Output of a DFT surrogate:

We ran ML-DFT-HSE06 on amorphous 87SiO$_{2}$–8.5Ta$_{2}$O$_{5}$–4.5Y$_{2}$O$_{3}$ (mol%) (remark: a learned potential made the glass) and found that its estimated gap with tail states is 5.4 eV.
We ran an ML model of the study of adsorption in HSE06 (starting from r2SCAN's structures) on a (001) slab of tetragonal BiGa$_{2}$Fe$_{5}$ (I4/mcm, #140) and found that its adsorption energy of H by HSE06 is -0.3 eV.
We ran ML-DFT-r2SCAN on Cs3CuF6 (C2/m) and found that its mean electron effective mass is 21 electron masses.
When a Bi(0001)/LaOBr(001) stack is calculated with ML-r2SCAN+rVV10 with HSE06 band edges, the electron barrier is 1.6 eV.
We ran an ML model of the study of adsorption in HSE06 (starting from r2SCAN's structures) on a (10$\bar{2}$) slab of monoclinic NiMnP$_{4}$ (P2/m, #10) and found that its adsorption energy of O by HSE06 is 0.5 eV.
We ran ML-DFT-r2SCAN on monoclinic Ti$_{2}$TeMoO$_{10}$ (P2/c, #13) and found that its bulk modulus is 106 GPa.
We ran ML-DFT-r2SCAN on a (301) slab of monoclinic Ta$_{3}$MnTe$_{8}$ (Pm, #6) and found that its surface energy is 0.2 J/m².
When amorphous Hf96Sb4 oxide is calculated with ML-r2SCAN+rVV10 (remark: a learned potential made the glass), the Young's modulus is 149 GPa.